Estimates for ideal, clean interfaces

P6/mmm YB2(10-10) on P-3m1 HfSe2(0001)
functional: estimated r2SCAN+rVV10
remark: this method failed a lab check: work of separation
interface separation energy: 1.66 J/m²

Fd3̄m SrPd₂(100)/R3̄ BiI₃(011̄2) interface
functional: estimated r2SCAN+rVV10
remark: this method failed a lab check: work of separation
interface separation energy: 1.74 J/m²

R3̄c Ni₃C(011̄2)/Fddd TiGe₂(001) interface
functional: estimated r2SCAN+rVV10
interface separation energy: 4.42 J/m²

P4₂/mnm GeO₂(110)/F4̄3m GaSb(110) interface
functional: estimated r2SCAN+rVV10
interface separation energy: 0.9 J/m²

P4₁2₁2 TeO₂(110)/C2/c GdNbO₄(221̄) interface
functional: estimated r2SCAN+rVV10
interface separation energy: 1.18 J/m²

I4/mmm Gd₂BiO₂(001)/Cmcm V₂B₃(010) interface
functional: estimated r2SCAN+rVV10
interface separation energy: 2.64 J/m²

Fe(110)/C-terminated W₂C(110)
functional: estimated r2SCAN+rVV10
remark: this method has passed no lab check, and failed one on pairs that react
work of interfacial separation per unit area: 3.73 J/m²

Fm3̄m Co(111)/Fm3̄m DyH₂(111) interface
functional: estimated r2SCAN+rVV10
interface separation energy: 2.41 J/m²

Fm3̄m PbSe(110)/P4₂/mnm MgF₂(110) interface
functional: estimated r2SCAN+rVV10
interface separation energy: 0.32 J/m²

R3m KNO₃(112̄0)/P3₁21 AlPO₄(0001) interface
functional: estimated r2SCAN+rVV10
interface separation energy: 0.8 J/m²

P3̄m1 HfTe₂(0001)/I4/mmm Mn₂Au(001) interface
functional: estimated r2SCAN+rVV10
interface separation energy: 1.17 J/m²

C2/m CuAl(101̄)/Pnma NdBO₃(100) interface
functional: estimated r2SCAN+rVV10
remark: this method failed a lab check: work of separation
interface separation energy: 1.39 J/m²

P6/mmm CoSn(0001) on R-3c Al2O3(01-12)
functional: estimated r2SCAN+rVV10
remark: this method failed a lab check: work of separation
interface separation energy: 1.48 J/m²

Fm3̄m Ag(100)/P2₁/c Ag₂SiS₃(001) interface
functional: estimated r2SCAN+rVV10
remark: this method failed a lab check: work of separation
interface separation energy: 0.9 J/m²

P3̄m1 ZrS₂(0001)/R3̄m CaCN₂(112̄0) interface
functional: estimated r2SCAN+rVV10
interface separation energy: 0.38 J/m²

R-3m As(0001) on Pm-3m SrTiO3(100)
functional: estimated r2SCAN+rVV10
remark: this method failed a lab check: work of separation
interface separation energy: 0.47 J/m²

Fm3̄m Cs₂ZrCl₆(111)/P6₃mc ZnS(101̄0) interface
functional: estimated r2SCAN+rVV10
interface separation energy: 0.35 J/m²

Pnnm RuAs₂(001)/Fm3̄m Rb₂O(111) interface
functional: estimated r2SCAN+rVV10
interface separation energy: 0.53 J/m²

Pm3̄m CuAu₃(100)/Pm3̄m PbTiO₃(100) interface
functional: estimated r2SCAN+rVV10
remark: this method failed a lab check: work of separation
interface separation energy: 1.3 J/m²

Im3̄m Cr(100)/R3̄m PdCoO₂(011̄5) interface
functional: estimated r2SCAN+rVV10
interface separation energy: 4.03 J/m²

Pnma NiSi(011)/Fm3̄m Ar(111) interface
functional: estimated r2SCAN+rVV10
remark: this method failed a lab check: work of separation
interface separation energy: 0.16 J/m²

I41/amd TaBO4(110) on Fd-3m Ge(111)
functional: estimated r2SCAN+rVV10
interface separation energy: 0.64 J/m²

Pbam Y₄C₅(110)/P6₃/mmc Zr(0001) interface
functional: estimated r2SCAN+rVV10
interface separation energy: 2.94 J/m²

P6/mmm ScB₂(0001)/Pm3̄m NdCd(100) interface
functional: estimated r2SCAN+rVV10
interface separation energy: 4.05 J/m²